Neural-network predictions for possibly hypothetical materials (not calculations).

Within ML-r2SCAN, magnesium in nickel at 700 K is found to have a grain-boundary segregation free energy ΔG_seg of -0.56 eV.
monoclinic Pd8HfSe2 in C2/m, #12 was studied in ML-r2SCAN, where its estimated E_gap equals 0.00 eV.
The (10-18) surface plane of trigonal Ba3InHf2O9 in P-3m1, #164 was studied in ML-r2SCAN, where its work function φ equals 5.47 eV.
Within ML-r2SCAN+rVV10, PdTe(10-10) (P63/mmc) on InP(110) (F-43m) (remark: this method failed a lab check) is found to have a work of separation of 0.81 J/m^2.
the CuAu(110) (P4/mmm)/ZnPdF6(01-12) (R-3) interface was studied in ML-r2SCAN+rVV10 with HSE06 band edges (remark: this method failed a lab check), where its electron injection barrier equals 0.70 eV.
Within ML-r2SCAN+rVV10 with HSE06 band edges, a Ni(001)/MgO(001) (rock salt structure) stack is found to have an electron injection barrier of 3.38 eV.
Within ML-r2SCAN, orthorhombic C8O4BrCl7 in Pmm2, #25 is found to have an estimated E_gap of 3.09 eV.
Within ML-r2SCAN+rVV10, triclinic C19H12ClN in P-1, #2 is found to have an E_f of 0.04 eV/atom.
Within ML-r2SCAN+rVV10, the (001) surface plane of orthorhombic NaNbSb3N5 in Pmmn, #59 is found to have an IP of 4.21 eV.
the In0.6875Al0.3125As0.9375P0.0625/InxAl1−xAs (x = 0.3125) heterojunction on InP(110) was studied in ML-HSE06 with spin–orbit coupling (remark: this method failed a lab check), where its band offset CBM(In0.3125Al0.6875As) − CBM(In0.6875Al0.3125As0.9375P0.0625) equals 0.39 eV.
hexagonal Li2Mn3Cu11As8 in P-6m2, #187 was studied in ML-r2SCAN, where its shear modulus equals 31.2 GPa.
Within ML-r2SCAN+rVV10, rhombohedral Ca3BiP in R-3c, #167 is found to have an E_f of -1.19 eV/atom.
the AlGaN2(0001)–Ti2N interface was studied in ML-r2SCAN with HSE06 band edges (remark: this method failed a lab check), where its electron injection barrier equals 1.16 eV.
hexagonal Ra(BF4)(PF6) in P-62m, #189 was studied in ML-r2SCAN, where its electron effective mass equals 0.64 mₑ.
Hydrogen in an interstitial position in monoclinic KSb in P21/c, #14 (at the allowed chemical potentials that minimize its formation energy) was studied in ML-r2SCAN+rVV10 with HSE06 band edges (remark: further charges may be stable), where its formation energy (E_F = E_g/2) equals 1.46 eV.
Within ML-r2SCAN+rVV10, rhombohedral Nd4Si2Hg3AsS3 in R3m, #160 is found to have an incompressibility of 70 GPa.
orthorhombic BaLu2Hf4Se12 in Cmcm, #63 was studied in ML-r2SCAN, where its electronic part of the relative permittivity at the r²SCAN level equals 7.36.
Within ML-r2SCAN+rVV10, an Ag(001)/CeO2(110) (fluorite structure) stack (remark: this method failed a lab check) is found to have a work of separation of 0.92 J/m^2.
Within ML-r2SCAN, rhombohedral Na2TlInF6 in R3, #146 (temperature: 300 K) is found to have a monoisotopic lattice thermal conductivity of 0.91 W/m-K.
triclinic C9H12ClN3O3Zn in P-1, #2 was studied in ML-r2SCAN+rVV10, where its electron effective mass equals 8.5 mₑ.
Within ML-r2SCAN with hybrid band edges, Zn0.8Zr0.2O1.2/GaN (remark: a learned potential made the glass; this method failed a lab check) is found to have an electron barrier height of -0.05 eV.
In0.625Al0.375As0.5625P0.4375/GaP on GaSb(001) was studied in ML-HSE06 with spin–orbit coupling (remark: this method failed a lab check), where its band offset VBM(In0.625Al0.375As0.5625P0.4375) − VBM(GaP) equals -0.31 eV.
Y6Al2GeS14 in P3 (at 300 K) was studied in ML-r2SCAN, where its monoisotopic lattice thermal conductivity equals 1.46 W/m-K.
A cobalt substitutional on tantalum in monoclinic tantalum oxide nitride in C2/m, #12 (at the allowed chemical potentials that minimize its formation energy) was studied in ML-r2SCAN with HSE06 band edges (remark: further charges may be stable), where its formation energy (E_F = E_g/2) equals 5.41 eV.
Within ML-r2SCAN, the (21-30) surface of BeZn4O5 in P3m1 is found to have a surface energy per unit area of 1.15 J/m^2.
monoclinic Ag2Al2Te3S in C2, #5 was studied in ML-r2SCAN, where its direction-averaged coefficient of linear thermal expansion (CLTE) at room temperature equals 7.3 10⁻⁶/K.
orthorhombic GdScSn2As2O10 in Cmce, #64 was studied in ML-r2SCAN, where its incompressibility equals 82 GPa.
A lithium substitutional on strontium in rhombohedral Sr2O(CN2) in R-3m, #166 was studied in ML-HSE06 (remark: further charges may be stable), where its (+1/0) thermodynamic transition level above the valence band edge equals 0.35 eV.
Within ML-r2SCAN with HSE06's shift, glassy 58.5SiO2-17Y2O3-24.6SrO (mol%) (remark: a learned potential made the glass; this method failed a lab check) is found to have an estimated Tauc gap of 6.24 eV.
hexagonal Ba3As2P in P-62m, #189 was studied in ML-r2SCAN, where its isotopically pure average lattice thermal conductivity at room temperature (r2SCAN, BTE) equals 2.34 W/m-K.
the GaN(000-1)–PtTe interface was studied in ML-r2SCAN, where its energy per unit interface area equals 1.36 J/m^2.
Within ML-r2SCAN, the HfSiO4–In3Pt interface (remark: a learned potential made the glass; this method failed a lab check) is found to have an effective work function of the metal on the dielectric of 4.23 eV.